Estimates, from a fitted model

For each compound: ML-estimated shear wave velocity [mm/μs]; ML-estimated formation enthalpy [eV/atom]; ML-estimated highest phonon frequency [cm^-1]
Gd2CePd5Bi2 intermetallic, 1.63 -0.86 184
LiTl<sub>2</sub>SbSe<sub>4</sub>, 1.27 -0.47 321
P6<sub>3</sub>/mmc SrAgN, 2.51 -0.40 497
Zn<sub>7</sub>Te<sub>3</sub>As<sub>2</sub>Ir<sub>2</sub>O<sub>21</sub>, 2.25 -1.45 861
Ge<sub>0.8526</sub>Mn<sub>0.05</sub>Sb<sub>0.08</sub>Si<sub>0.0174</sub>Te, 1.81 -0.20 213
ScI<sub>3</sub>, 1.46 -1.40 248
P6<sub>3</sub>/mmc SrCo<sub>2</sub>, 1.99 0.11 236
Dy<sub>1.9</sub>La<sub>0.1</sub>Zr<sub>2</sub>O<sub>7</sub>, 3.72 -3.84 784